Estimates, from a fitted model

For each compound: ML-estimated enthalpy of formation [eV/atom]; ML-estimated Debye temperature [K]; ML-estimated bulk modulus K [GPa]; ML-estimated modulus of rigidity [GPa]; ML-estimated thermal conductivity [W/(cm K)]
BaBr2(Na2O)2, -1.99 262 32.8 18.4 0.014
P3Ge2, -0.10 356 46.1 34.3 0.10
EuSCl, -2.35 245 55 25.2 0.019
CuSn3, -0.04 213 64 23.3 0.40
Ba5As4, -1.26 181 35.5 18.9 0.008
LaV6Sn6 [P6/mmm, no. 191], -0.29 388 115 75 0.031
Zn2SiH2S5, -0.76 308 39.3 19.0 0.022
HoRh3Pb6F24, -2.41 235 54 23.6 0.0068